Estimates, from a fitted model

For each compound: ML-estimated coefficient of thermal expansion [10⁻⁶/K]; ML-estimated Debye temperature [K]; ML-estimated highest phonon frequency [cm⁻¹]; ML-estimated modulus of compression [GPa]
O8SbSe2V, 13.9, 354, 926, 42
Fe6Ge6Mn, 14.7, 405, 327, 140
Cd2Re2S7, 7.2, 250, 418, 66
Br12CsRu3Sr, 27.4, 129, 291, 14
H11O3, 34.9, 254, 3673, 5.0
C6H11PbSi, 27.9, 227, 3345, 11
Dy2Mo3O13Zr2, 7.2, 491, 804, 160
AuO2 (space group Fm-3m), 10.1, 263, 705, 80